Crystal, Symmetry, Theory, Remark, Result
HgSb2O6, "P-31m, No. 162", ML-HSE06, -, optical dielectric constant 4.02
Cu(111) on Ga2O3(010) (β-gallia structure), -, ML-r²SCAN+rVV10 with HSE06 band edges, -, n-type SBH 1.35 eV
HgZnTe2, "I-42d, No. 122", ML-r2SCAN, -, "isotopically pure average lattice thermal conductivity at 300 K (r2SCAN, BTE) 1.16 W/(m·K)"
single-layer MoS2 contacted by NbS2, -, ML-r²SCAN+rVV10 with HSE06 band edges, this method failed a lab check, n-type SBH 1.74 eV